compound	space group	functional	Pugh ratio (K/G)
TbYCu7Ni2Ag2	P63/mmc	ML-DFT (r2SCAN)	2.68
Ba6Ca3Ga4Mn7	R-3m, no. 166	ML-DFT (r2SCAN)	1.63
Al2LaRh3	P6/mmm, no. 191	ML-DFT (r2SCAN)	1.99
GaGe2RhSc3Sn2	Amm2, no. 38	ML-DFT (r2SCAN)	2.74
Bi4GeS7	P-3m1, no. 164	ML-r²SCAN+rVV10	1.63
CuIrS4Si	Imma, no. 74	ML-DFT (r2SCAN)	1.74
ZrNb5	Cmmm	ML-DFT (r2SCAN)	6.15
Co16LuSi2Y	Fmm2, no. 42	ML-DFT (r2SCAN)	2.50